At the ML-HSE06 + spin-orbit coupling level, the junction between Ge and Si₀.₅₃₁₂₅Ge₀.₄₆₈₇₅, pseudomorphic on GaAs(110) shows a predicted band gap Eg of Ge of 0.70 eV.